Estimates only: a machine-learned model predicted what each named method would give, and no value below is a calculation or measurement. Some random noise has been added.

For a system consisting of a carbon–nitrogen defect pair (CO–NO) in monoclinic Ga$_2$O$_3$, the ML-predicted DFT-HSE06 binding energy (positive if they attract) (between neutral defects) is 0.7 eV.
Within ML-predicted DFT-HSE06, the pairing energy for neutral pair from neutral constituents (energy cost of separating the pair) for interstitial Sc neighboring interstitial Zr in anatase TiO₂ (I4₁/amd) comes to -0.6 eV.
We consider the P–H complex (P_{O}–H_{i}) in α-quartz germanium dioxide, for which the ML-predicted DFT-HSE06 complex binding energy for neutral pair from neutral constituents (positive means attraction) is 2.98 eV.
For the S-B pair (S_i–B_Hf) in monoclinic HfO2 (P21/c), ML-predicted DFT-HSE06 gives the association energy for neutral defects (positive = bound) as about 3.5 eV.
Checked the ML-predicted DFT-HSE06 neutral-pair binding energy for the 1NN complex of germanium at a site normally held by Mo with the lithium adatom in 1L MoSe2 and got about 1.72 eV.
The predicted E_bind (neutral defects, positive = bound) for the Sn_{Ge}–Ta_{i} pair in α-quartz GeO2 (P3_121), using ML-predicted DFT-HSE06, is about 0.9 eV.
The ML-predicted DFT-HSE06 data give the binding energy (positive if they attract) (between neutral defects) for substitutional H on the O site neighboring the Hf interstitial in θ-Al$_2$O$_3$ (#12) as 1.9 eV.
Note that the ML-predicted DFT-HSE06 binding energy for neutral pair from neutral constituents (positive if bound) for Bi on In's site next to vanadium on Zn's site in InGaZnO4 (P2/m, an ordered alloy) is 1.13 eV.
The ML-predicted DFT-HSE06 result for the binding energy for neutral pair from neutral constituents (positive means attraction) of a bismuth–germanium defect pair (Bi_As–Ge_Ga) in CuAu-I ordered As₂GaIn (P4̄m2, No. 115, compositionally ordered alloy) is about -0.1 eV.
Within the ML-predicted DFT-HSE06 approximation, the binding energy (positive if they attract) (between neutral defects) for the titanium–arsenic complex (Ti$_{i}$–As$_{Y}$) in C-type Y$_2$O$_3$ takes the value about 4.15 eV.
The ML-predicted DFT-HSE06 neutral-pair binding energy for the nearest-neighbour configuration of the iron adatom and antimony on the W sublattice in 1L WS2 is 4.3 eV.
The association energy (neutral defects, energy released on pairing) that ML-predicted DFT-HSE06 assigns to a native aluminum interstitial next to an oxygen atom occupying a nitrogen lattice site in wurtzite AlN is 0.4 eV.
Modelling a pair made of a bismuth atom occupying an indium lattice site and an interstitial scandium atom in CuAu-I ordered In₀.₅Ga₀.₅As (an ordered alloy) with ML-predicted DFT-HSE06, one finds that the association energy (neutral pair from neutral constituents, positive if bound) is about 0.7 eV.
At the ML-predicted DFT-HSE06 level, the binding energy of the complex (neutral pair from neutral constituents, > 0 is attractive) for Co on Sr's site next to Mo on Ti's site in tetragonal SrTiO3 (I4/mcm) is 3.04 eV.
